Learned estimates of DFT results (not simulated directly):

Compound, Space group, Method, Estimated band gap Eg [eV]
Zn2TiO4, Fd-3m, ML-HSE06 hybrid DFT, 5.2
rubidium thallium iodide (Rb5Tl5I12), Cmcm, ML-HSE06 hybrid DFT, 2.3